# ML estimates for possibly hypothetical materials

With ML-r2SCAN+rVV10, we obtain for amorphous Ta90Mo7Te3 oxide (remark: a learned potential made the glass) a ⟨CN_cation⟩ of 5.56. With ML-r2SCAN+rVV10, we obtain for amorphous Sn58Ga33In9 oxide (remark: a learned potential made the glass) a ⟨CN_cation⟩ of 5.52. With ML-r2SCAN+rVV10, we obtain for amorphous HfO2-SiO2-Sc2O3-SrO (13.7 mol% SiO2, 9.5 mol% SrO and 5.3 mol% Sc2O3, balance HfO2) (remark: a learned potential made the glass) a ⟨CN_cation⟩ of 6.07. Calculations on amorphous Si0.47B0.4Al0.13O1.58N0.1 with ML-r2SCAN+rVV10 (remark: a learned potential made the glass) yield a ⟨CN_cation⟩ of 3.58. Calculations on amorphous Si78Nb22 oxynitride with 50% N with ML-r2SCAN+rVV10 (remark: a learned potential made the glass) yield a ⟨CN_cation⟩ of 4.28. With ML-r2SCAN+rVV10, we obtain for amorphous ZnO-Ta2O5-WO3 (27.7 mol% WO3 and 20.5 mol% Ta2O5, balance ZnO) (remark: a learned potential made the glass) a ⟨CN_cation⟩ of 4.99. Calculations on amorphous Hf71Si29 oxynitride with 60% N with ML-r2SCAN+rVV10 (remark: a learned potential made the glass) yield a ⟨CN_cation⟩ of 5.32. Calculations on amorphous Ta43Hf40Al17 oxide with ML-r2SCAN+rVV10 (remark: a learned potential made the glass) yield a ⟨CN_cation⟩ of 5.80. Calculations on amorphous TiO2-ZrO2-Al2O3 (39.1 mol% ZrO2 and 14.9 mol% Al2O3, balance TiO2) with ML-r2SCAN+rVV10 (remark: a learned potential made the glass) yield a ⟨CN_cation⟩ of 5.73. Calculations on amorphous ZrO2-La2O3-HfO2 (15.8 mol% HfO2 and 13 mol% La2O3, balance ZrO2) with ML-r2SCAN+rVV10 (remark: a learned potential made the glass) yield a ⟨CN_cation⟩ of 6.61. Calculations on amorphous WO3-doped HfO2 (13 mol% WO3) with ML-r2SCAN+rVV10 (remark: a learned potential made the glass) yield a ⟨CN_cation⟩ of 6.24. With ML-r2SCAN+rVV10, we obtain for non-crystalline Si0.68Zr0.17La0.15O1.784N0.094 (remark: a learned potential made the glass) a ⟨CN_cation⟩ of 4.74. With ML-r2SCAN+rVV10, we obtain for amorphous La2O3-B2O3-TiO2-SiO2 (28.1 mol% B2O3, 26.6 mol% TiO2 and 17.2 mol% SiO2, balance La2O3) (remark: a learned potential made the glass) a ⟨CN_cation⟩ of 5.29. With ML-r2SCAN+rVV10, we obtain for amorphous Zr68Si27P5 oxide (remark: a learned potential made the glass) a ⟨CN_cation⟩ of 5.60. Calculations on amorphous Al0.9Si0.1O0.73N0.55 with ML-r2SCAN+rVV10 (remark: a learned potential made the glass) yield a ⟨CN_cation⟩ of 4.25. With ML-r2SCAN+rVV10, we obtain for amorphous Al2O3-Na2O-SiO2 (31.2 mol% Na2O and 16.5 mol% SiO2, balance Al2O3) (remark: a learned potential made the glass) a ⟨CN_cation⟩ of 4.52. With ML-r2SCAN+rVV10, we obtain for non-crystalline Si0.97Zr0.03O0.068N1.288 (remark: a learned potential made the glass) a ⟨CN_cation⟩ of 4.08. Calculations on amorphous Hf64Sc28Zr8 oxynitride with 62% N with ML-r2SCAN+rVV10 (remark: a learned potential made the glass) yield a ⟨CN_cation⟩ of 5.62. Calculations on amorphous La2O3-SiO2-Ta2O5 (44.1 mol% La2O3 and 2.9 mol% Ta2O5, balance SiO2) with ML-r2SCAN+rVV10 (remark: a learned potential made the glass) yield a ⟨CN_cation⟩ of 6.03. With ML-r2SCAN+rVV10, we obtain for amorphous TiO2/La2O3-doped HfO2 (10.8 mol% TiO2 and 8.1 mol% La2O3) (remark: a learned potential made the glass) a ⟨CN_cation⟩ of 6.44. Calculations on amorphous TiO2-B2O3-ZrO2 (16.3 mol% B2O3 and 11.6 mol% ZrO2, balance TiO2) with ML-r2SCAN+rVV10 (remark: a learned potential made the glass) yield a ⟨CN_cation⟩ of 5.06. With ML-r2SCAN+rVV10, we obtain for amorphous Al2O3-P2O5-MgO (37.4 mol% MgO and 20.3 mol% P2O5, balance Al2O3) (remark: a learned potential made the glass) a ⟨CN_cation⟩ of 4.44. Calculations on amorphous ZnO-Al2O3-Ta2O5 (29.1 mol% Al2O3 and 3.3 mol% Ta2O5, balance ZnO) with ML-r2SCAN+rVV10 (remark: a learned potential made the glass) yield a ⟨CN_cation⟩ of 4.36. Calculations on amorphous Zr53Al47 oxide with ML-r2SCAN+rVV10 (remark: a learned potential made the glass) yield a ⟨CN_cation⟩ of 5.64.